Surrogate-model predictions

{"compound": "GeO₂", "space_group": "P4₂/mnm", "system": "migration of the indium interstitial, rutile, q = +3", "method": "estimated HSE06", "migration barrier [eV]": 0.59}
{"compound": "cubic Y2O3", "space_group": "Ia-3", "system": "Mo on Y's site next to interstitial F", "method": "ML-HSE06", "complex binding energy (Mo_Y[1-] + Fᵢ[1-] ⇌ (Mo_Y–Fᵢ)[2-], energy cost of separating the pair) [eV]": -0.03}
{"compound": "monoclinic ZrO₂", "system": "calcium on the zirconium site complexed with zinc on the zirconium site", "method": "estimated HSE06", "complex binding energy (neutral defects, energy cost of separating the pair) [eV]": 1.14}
{"compound": "4H-SiC", "space_group": "P63mc", "system": "Ge on C's site next to Sb on C's site", "method": "surrogate HSE06", "complex binding energy (EF at the CBM, energy cost of separating the pair) [eV]": -0.28}
{"compound": "GaN", "system": "arsenic on the nitrogen site complexed with tellurium on the nitrogen site", "method": "ML-HSE06", "remark": "shallow levels aren't counted", "(2+/1+) defect level above the top of the valence band [eV]": 0.54}
{"compound": "diamond cubic Si", "space_group": "Fd-3m", "system": "interstitial Li next to interstitial Mn", "method": "ML-HSE06", "remark": "shallow levels aren't counted", "(2+/1+) defect level above the top of the valence band [eV]": 0.62}
{"compound": "tungstenite (WS₂)", "space_group": "P6₃/mmc", "system": "oxygen on the sulfur site complexed with antisite tungsten on the sulfur sublattice", "method": "ML-HSE06", "complex binding energy (O_S[0] + W_S[1-] ⇌ (O_S–W_S)[1-], energy cost of separating the pair) [eV]": 0.14}
{"compound": "2H-MoS₂", "system": "manganese on the molybdenum site complexed with antisite sulfur on the molybdenum sublattice", "method": "estimated HSE06", "complex binding energy (Mn_Mo[1-] + S_Mo[1-] ⇌ (Mn_Mo–S_Mo)[2-], energy cost of separating the pair) [eV]": 0}
{"compound": "ZnO", "system": "sodium on the zinc site complexed with sodium on the zinc site", "method": "ML-estimated HSE06", "remark": "shallow levels aren't counted", "(1-/2-) defect level above the top of the valence band [eV]": 0.49}
{"compound": "monoclinic HfO2", "space_group": "P21/c", "system": "Be on Hf's site next to Si on Hf's site", "method": "ML-HSE06", "remark": "shallow levels aren't counted", "(0/2-) defect level below the bottom of the conduction band [eV]": 4.07}
{"compound": "InGaZnO₄", "space_group": "P2/m", "system": "lithium on the zinc site complexed with tantalum on the indium site, long-range-ordered alloy", "method": "estimated HSE06", "complex binding energy (neutral defects, energy cost of separating the pair) [eV]": 3.13}
{"compound": "α-Al₂O₃", "system": "nitrogen on the oxygen site complexed with sodium on the aluminum site", "method": "surrogate HSE06", "complex binding energy (N_O[1-] + Na_Al[2-] ⇌ (N_O–Na_Al)[3-], energy cost of separating the pair) [eV]": -1.5}